Machine-learning estimates, not calculations

crystal  symmetry  system  functional  remark  transition level ε(0/-2) measured from the VBM [eV]
alpha-Al2O3  R-3c  As on O's site next to C on Al's site  estimated HSE06  shallow levels aren't counted  5.42